Estimates, from a fitted model

For each compound: ML-estimated formation enthalpy [eV/atom]; ML-estimated thermal conductivity [W/(m K)]; ML-estimated bulk modulus B [gigapascals]; ML-estimated volume per atom [Å³]; ML-estimated point of fusion [K]
CuSmRbS3 -1.6, 1.10, 41.0, 24.3, 1300
Be13Zr -0.20, 57, 125, 9.03, 1900
KCdBr3 -1.5, 0.56, 20.2, 30.3, 700
AgMgTbGeF10 -3.1, 0.95, 63, 13.52, 890
H4CSeN2 [Pnma, orthorhombic] -0.07, 2.24, 8.4, 11.91, 450
In2Be6MnSe3O16 -2.0, 2.75, 75, 12.03, 1300
Na2EuCl3O7 -1.1, 1.65, 31.5, 15.20, 640
NiSb6Ir -0.29, 3.69, 99, 24.1, 1100